Estimates, from a fitted model

The ML-estimated formation enthalpy of Ge$_2$Br$_{11}$, for what it's worth, is -0.53 eV/atom.
The ML-estimated refractive index of LiH$_3$NCl, for what it's worth, is 1.55.
The ML-estimated band gap of ScK(PSe3)2, for what it's worth, is 2.54 electron-volts.
The ML-estimated highest phonon frequency of LiS$_2$, for what it's worth, is 503 cm-1.